| Formula | Functional | Remark | Predicted band gap energy by the Tauc method [eV] |
|---|---|---|---|
| Ti0.51Zr0.28Sr0.21O0.733N0.704 glass | ML-r2SCAN with HSE06's shift | a learned potential made the glass; this method failed a lab check | 3.09 |
| Ag3Ge44Te53 glass | ML-r2SCAN with HSE06's shift | a learned potential made the glass; this method failed a lab check | 0.32 |
| amorphous Sn78Al12W10 oxide | ML-r2SCAN with HSE06's shift | a learned potential made the glass; this method failed a lab check | 2.99 |
| amorphous Ba50Ti50 oxide | ML-r2SCAN with HSE06's shift | a learned potential made the glass; this method failed a lab check | 4.78 |
| (Nb2O5)0.504(TiO2)0.496 glass | ML-r2SCAN with HSE06's shift | a learned potential made the glass; this method failed a lab check | 4.10 |
| Hf26Ag26Se48 glass | ML-r2SCAN with HSE06's shift | a learned potential made the glass; this method failed a lab check | 2.02 |
| amorphous Ni83Te17 oxynitride with 59% N | ML-r2SCAN with HSE06's shift | a learned potential made the glass; this method failed a lab check | 2.39 |
| (HfO2)0.497(SiO2)0.373(Al2O3)0.13 glass | ML-r2SCAN with HSE06's shift | a learned potential made the glass; this method failed a lab check | 5.91 |